Surrogate-model predictions

2H-WS2 (space group P63/mmc), N on S's site next to interstitial Cr by estimated HSE06 => binding energy (positive if they attract) (Fermi level at the conduction band's bottom) 0.43 eV
Ge (germanium), complex of an interstitial Li atom and substitutional As by ML-predicted HSE06 => binding energy (positive if they attract) (Fermi level at the valence band's top) -0.33 eV
hexagonal boron nitride (space group P6₃/mmc, no. 194), Cd hopping between interstitial positions, neutral by surrogate r2SCAN => migration barrier 0.07 eV
β-Ga2O3 (space group C2/m), Mg on Ga's site next to interstitial Cl by ML-predicted HSE06 (remark: shallow levels aren't counted) => transition level above valence band (-1/-2) 3.95 eV
wurtzite AlN (space group P63mc), Mg on Al's site next to Ta on Al's site by ML-predicted HSE06 (remark: shallow levels aren't counted) => transition level above valence band (0/-1) 4.91 eV
bixbyite indium oxide (space group Ia-3, no. 206), complex of a missing In atom and a substitutional Y impurity at the In site by surrogate HSE06 => binding energy (positive if they attract) (between neutral defects) 0.33 eV
alpha-Al2O3 (space group R-3c), interstitial Fe next to interstitial N by ML-HSE06 (remark: shallow levels aren't counted) => transition level above valence band (+3/+2) 1.67 eV
baddeleyite-type hafnium oxide, complex of an interstitial H atom and a substitutional Cd impurity at the Hf site by estimated HSE06 (remark: shallow levels aren't counted) => transition level above valence band (0/-1) 0.89 eV
4H-silicon carbide, complex of an interstitial Fe atom and a substitutional Sr impurity at the C site by ML-estimated HSE06 => binding energy (positive if they attract) (Fermi level at the conduction band's bottom) 0.79 eV
InGaZnO4 (space group P2/m), Fe on Ga's site next to Ge on Ga's site, an ordered alloy by surrogate HSE06 (remark: shallow levels aren't counted) => transition level above valence band (+1/0) 2.34 eV
alpha-quartz silica (space group P3₂21, no. 154), complex of a missing O atom and a substitutional Re impurity at the Si site by estimated HSE06 => binding energy (positive if they attract) (between neutral defects) 1.27 eV
zinc-blende SiGe, complex of an interstitial K atom and a substitutional Ru impurity at the Si site, long-range-ordered alloy by ML-HSE06 => binding energy (positive if they attract) (Ru_Si(+1) + K_i(+1) → Ru_Si–K_i(+2)) -0.02 eV